These calculated values have been blurred a little, so none is exact

{"compound": "polar orthorhombic HfO2", "system": "first-neighbour pair formed by Zr at a site normally held by Hf and the Al-on-Hf substitution", "method": "approximate HSE06", "energy lowering upon pairing, Al_Hf(-1) + Zr_Hf(0) → Al_Hf–Zr_Hf(-1) [eV]": 0.01}
{"compound": "monoclinic ZrO2", "space_group": "P21/c", "system": "Al_Zr-Al_Zr pair", "method": "approximate HSE06", "binding energy evaluated at the conduction band's bottom [eV]": 0.33}
{"compound": "wurtzite GaN", "system": "Li_Ga-Sn_Ga complex", "method": "approximate HSE06", "charge-neutral pair binding energy [eV]": 3.34}